ML-r²SCAN+U+rVV10 gives a neutral oxygen vacancy (V_O) in C2H7MnO8P [P21/c] (O-rich) a formation energy of 3.54 eV.